These calculated values have been blurred a little, so none is exact

When carbon at an oxygen site next to tungsten substituting for hafnium in m-HfO2 is calculated with approximate HSE06 (remark: the host may rearrange around C_O–W_Hf(+8); C_O–W_Hf(+8) may not be converged; C_O–W_Hf can rearrange into a lower defect; the host may rearrange around C_O(+6); C_O(+6) may not be converged), the equilibrium binding energy at the host's own trapped hole's level is -2.46 eV.